# Learned estimates of DFT results for possibly hypothetical materials (not first-principles results)

| Crystal | Symmetry | Theory | Reflectance (dip in reflectance) [%] |
|---|---|---|---|
| Mg₆Ga₃Bi₂SbPd₁₂ | No. 99 | ML-r²SCAN | 44.0 |
| TiMn | No. 221 | ML-r²SCAN | 42.5 |